Estimates, from a fitted model

# ML-estimated energy of formation [eV/atom]; ML-estimated linear thermal expansion coefficient [10⁻⁶/K]
MoPd2O4 is -1.23, 9
SbTeCl is -0.45, 22
Sn9Rb4 is -0.26, 29
Nb3Rh0.29Au0.71 is -0.16, 8
CoZr6As2 is -0.83, 10
Mn3S is -0.42, 18
Hf2O is -1.94, 7.8
CaAlSnO4F is -3.01, 8
Sn2Eu4TeS9 is -1.49, 13
V2AlAg is -0.07, 10
monoclinic Cd2Te3O8 (C2/m, no. 12) is -1.25, 13
NSi is -1.19, 6.4
K4TeS is -1.28, 29
Dy2Sn2W3O16 is -2.56, 5.7
ScMg3 is -0.10, 19
BiS0.1Se0.9I is -0.36, 22